Calculated results with some random noise added

At the approximate HSE06 level, a vacant Ge site next to interstitial Li in diamond-cubic Ge (remark: the atom fills the vacancy) shows a E(-1/-2) − E_VBM of 0.12 eV.
According to approximate HSE06, an extra, interstitial copper atom in sapphire (Al2O3) has a +2/+1 level relative to the VBM of 3.18 eV.
At the approximate HSE06 level, the C_P-V_In complex in zinc-blende InP (remark: C_P–v_In(0) can rearrange into a lower defect; C_P–v_In can rearrange into a lower defect) shows a transition level above valence band (0/-3) of 0.89 eV.
At the approximate HSE06 level, a nearest-neighbor pair of a B atom occupying a C site and a B atom occupying a C site in zinc-blende SiC (remark: at or just beyond a band edge in HSE06) shows a +4/+1 charge-state transition energy above the VBM of 0.09 eV.
According to approximate HSE06, the C_O-In_Ga complex in β-Ga2O3 (space group C2/m) has a thermodynamic -1/-2 level above the valence band of 3.99 eV.
According to approximate HSE06, the nearest-neighbour pair of the V_O defect and the Ca_Y substitutional defect in bixbyite Y2O3 has an energy of the +1/0 transition above the valence band top of 3.07 eV.
According to approximate HSE06, the Fe-on-Ti substitution in the first coordination shell of a vacancy left by a missing O atom in tetragonal SrTiO3 (space group I4/mcm) (remark: sensitive to the host's soft mode; the perfect host can distort, which the reference lacks) has a (+2/+1) level measured from the valence band maximum of 1.22 eV.
At the approximate HSE06 level, an empty O lattice site in the first coordination shell of Sc substituting for Mg in rock-salt MgO shows an energy of the +3/+2 transition above the valence band top of 1.51 eV.
According to approximate HSE06, oxygen on the nitrogen site paired with a titanium atom occupying an aluminum site in wurtzite AlN has a location of ε(+2/+1) above the valence band edge of 2.49 eV.
At the approximate HSE06 level, an extra, interstitial hydrogen atom in zinc-blende SiGe (an ordered alloy) shows a +1/-1 level, VBM-referenced of 0.71 eV.
At the approximate HSE06 level, N at an O site paired with a missing O atom in HfO2 (space group Pca21) (remark: a level of N_O–v_O may be missing) shows a thermodynamic -1/-3 level above the valence band of 5.38 eV.
According to approximate HSE06, the P_N substitutional defect next to the Mn_Ga substitutional defect in wurtzite GaN has an energy of the 0/-1 transition above the valence band top of 2.47 eV.